Estimated by a model fitted to DFT

One H atom in an interstitial position and Se occupying one O site side by side in monoclinic HfO2 in P21/c was studied in surrogate HSE06, where its pair binding energy at total charge +5 equals -0.55 eV.